Values estimated by a neural network for materials that may not exist (not calculations).

Formula & Space group & Method & Result \\
\hline
B13H9O6F & P21/m & ML-r²SCAN+rVV10 & hole effective mass m_p* 5.7 m₀ \\
Tl2PdH2F8 & P21/c & ML-DFT-r2SCAN & hole effective mass m_p* 4.9 m₀ \\
Cu3ZnF8 & C2/c & ML-DFT-r2SCAN & hole effective mass m_p* 15.1 m₀ \\
Ag2ThBr6 & Immm & ML-DFT-r2SCAN & hole effective mass m_p* 1.57 m₀ \\
VCrGaO6 & Pna21 & ML-r²SCAN+U & hole effective mass m_p* 3.2 m₀ \\
C4H10Cl3N2O2U & P-1 & ML-r²SCAN+rVV10 & hole effective mass m_p* 35 m₀ \\
double perovskite Ca2AlTaO6 & - & ML-DFT-r2SCAN & hole effective mass m_p* 3.6 m₀ \\
GaTi2SiN5 & C2/m & ML-DFT-r2SCAN & hole effective mass m_p* 0.94 m₀ \\
Rb7Co4Se8 & C2/c & ML-r²SCAN+rVV10 & hole effective mass m_p* 11.5 m₀ \\
C16H18Cl2O & P-1 & ML-r²SCAN+rVV10 & hole effective mass m_p* 10.3 m₀ \\
Ga27As26N & P1 & ML-r²SCAN, averaged at 300 K, over all directions & average hole effective mass 0.41 m₀ \\
AuAsS2 & P63/mmc & ML-DFT-r2SCAN & hole effective mass m_p* 0.76 m₀ \\
Bi4Ni3S9 & C2/m & ML-r²SCAN+rVV10 & hole effective mass m_p* 1.43 m₀ \\
Cd2CoMo6H6O24 & P21/c & ML-r²SCAN+rVV10 & hole effective mass m_p* 15.4 m₀ \\
CsBeHBrF3 & Pm & ML-r²SCAN+rVV10 & hole effective mass m_p* 3.07 m₀ \\
Li8P2Te & I41md & ML-DFT-r2SCAN & hole effective mass m_p* 0.85 m₀ \\